Q: What does an ML model of the study of adsorption in HSE06+D4 (starting from r²SCAN+rVV10's structures) give for the (112̄0) hexagonal In₂W₃Mo₃S₆ surface (space group P6̄, No. 174)?
A: The S adsorption energy (HSE06+D4) is -0.33 eV.

Q: What does ML-r²SCAN+rVV10 give for cubic Fr₂OsBr₆ (space group Fm3̄m, No. 225)?
A: The hole eff. mass is 5.5 mₑ.

Q: What does ML-r²SCAN+rVV10 give for Si-Li-Al-O glass (cation ratio Si:Li:Al = 64:25:11) (remark: a learned potential made the glass)?
A: The density is 2.33 g/cc.

Task: estimate the ML-r²SCAN+rVV10 result for Fd-3m LuRh2(100) on Fm-3m BaF2(111) (remark: this method failed a lab check).
Answer: work of separation 1.05 J/m2

Q: What does ML-DFT-r2SCAN give for tetragonal Cs₃LaMg₂SbH₂F₇ (space group P4₁2₁2, No. 92)?
A: The static k value is 11.1.

Q: What does ML-DFT-HSE06 give for hydrogen in an interstitial position in cubic copper tantalum telluride (space group P4̄3m, No. 215) (remark: further charges may be stable)?
A: The ε(1+/0) − Ev is 0.55 eV.

Task: estimate the ML-DFT-HSE06 result for rhombohedral Ba₂CoAl₆O₁₂ (space group R3̄, No. 148).
Answer: high-frequency dielectric constant ε∞ 3.13

Q: What does an ML model of the bands' velocities (r²SCAN, with PBEsol's spin-orbit correction) give for tetragonal CaPd₂Al₂ (space group P4/nmm, No. 129)?
A: The ħω_p (r²SCAN) is 4.98 eV.

Q: What does ML-r²SCAN with HSE06 band edges give for a ScNiGa₂/CdSe(0001̄) Schottky junction (remark: this method failed a lab check)?
A: The n-type barrier height is -0.04 eV.

Q: What does ML-r²SCAN+rVV10 give for tetragonal C₄H₆CuO₃ (space group I4̄2d, No. 122)?
A: The E_form is -0.48 eV/atom.

Q: What does ML-DFT-r2SCAN give for rhombohedral HfBe₄C₃ (space group R3̄m, No. 166)?
A: The estimated band gap Eg is 0.00 eV.

Q: What does ML-r²SCAN+rVV10 give for the Re(101̄0)–Sb₂Te₃ monolayer interface?
A: The work of separation without relaxation is 3.46 J/m2.

Q: What does ML-DFT-r2SCAN give for a neutral La vacancy in La2ZnIn3 (space group Cm) (La-rich)?
A: The E_form is 2.87 eV.

Task: estimate the ML-DFT-r2SCAN result for Co-Nb-B glass (15 at.% Nb and 9 at.% B, balance Co) (remark: a learned potential made the glass).
Answer: density 8.68 g/cc

Task: estimate the ML-DFT-r2SCAN result for a neutral oxygen monovacancy in triclinic Ca₅Pr₂Si₃O₁₄ (space group P1, No. 1) (O-rich growth conditions).
Answer: E_form 6.05 eV

Task: estimate the ML-r²SCAN+rVV10 result for Ta₂Ni(110)/Hf₂S(0001) (remark: this method failed a lab check).
Answer: work of separation 4.69 J/m2